Estimates for ideal, clean interfaces

- tetragonal ZnF2 (100) on top of tetragonal ZnSnP2 (110): ML-estimated r2SCAN+rVV10 work of separation 0.83 J m⁻²
- body-centered cubic Mo (110) on top of rhombohedral BiAlO3 (11-20): ML-estimated r2SCAN+rVV10 (remark: this method failed a lab check: work of separation) work of separation 3.34 J m⁻²
- Im-3m Mo(111) on Fd-3m Si(100): ML-estimated r2SCAN+rVV10 (remark: this method failed a lab check: work of separation) work of separation 4.13 J m⁻²
- orthorhombic Cu2GeTe3 (010) on top of cubic TiC (100): ML-estimated r2SCAN+rVV10 work of separation 1.02 J m⁻²
- I4/mmm In(101) on P-6m2 MoP(10-10): ML-estimated r2SCAN+rVV10 work of separation 1.44 J m⁻²
- trigonal TiTe2 (0001) on top of tetragonal PdHg (110): ML-estimated r2SCAN+rVV10 work of separation 0.84 J m⁻²
- cubic HoTl (100) on top of fluorite-type PtIn2 (110): ML-estimated r2SCAN+rVV10 work of separation 2.57 J m⁻²
- Rh(001) on WSi2(001) (molybdenum disilicide structure): ML-estimated r2SCAN+rVV10 (remark: this method has passed no lab check, and failed one on pairs that react) work of separation 5.58 J m⁻²